Predictions of a model fitted to DFT for possibly hypothetical materials (not simulated directly)

Calculations on non-crystalline Co84Zr11Hf5 (at.%) with ML-DFT (r2SCAN) (remark: a learned potential made the glass; the modulus is about 15% above a fully relaxed glass's) yield an elastic modulus (E) of 144 GPa. With ML-DFT (r2SCAN), we obtain for the NiZn/cadmium telluride (001) interface an interface energy E_int of 0.87 J/m2. Calculations on trigonal Ir2Tc2ScHf in No. 149 with ML-DFT (PBEsol) yield an incompressibility of 239 GPa. With ML-DFT (r2SCAN), we obtain for a neutral Cu vacancy in CuPd2Se2 in Ibam (Cu-rich) an energy of formation of 0.54 eV. Calculations on monolayer MoSSe (S side down) on graphite with ML-r²SCAN+rVV10 yield a work of adhesion W_adh for rigid separation of 0.33 J/m2. With ML-DFT (r2SCAN), we obtain for tetragonal Pa2CdCeO8(100) surface in No. 119 a VBM depth below vacuum of 6.74 eV. With ML-hybrid DFT (HSE06), we obtain for the (010) surface of Cs7RbFe4Ag4F24 in Cc (from the bulk band edges) a VBM depth below vacuum of 6.13 eV. With ML-DFT (r2SCAN), we obtain for orthorhombic Ta3KO6(100) surface in No. 71 a work function of 2.76 eV.